Values estimated by a neural network for possibly hypothetical materials (not first-principles results):

crystalline Hf₃WN₄ on an a-ZrO₂ substrate, with 4.5 interfacial O atoms per nm² by ML-r2SCAN meta-GGA (remark: a learned potential made the glass) -> ideal work of separation with unrelaxed surfaces 5.53 J m⁻²